Output of a DFT surrogate for real and hypothetical materials (not first-principles results)

With ML-r2SCAN with HSE06 band edges, we obtain for manganese at the calcium position in ordered CaSe0.2S0.8 (space group P212121) (at the chemical potential limit most favorable to the defect) (remark: further charges may be stable) a defect formation energy at mid-gap of 0.38 eV.